ML-r2SCAN predicts that the amorphous SiO2/HfO2 interface modified by an oxide layer of 50 at.% Mo and 50 at.% Sc on a cation basis (remark: a learned potential made the glass; this method failed a lab check; the HfO2 is largely crystalline) has a threshold shift of -0.16 V.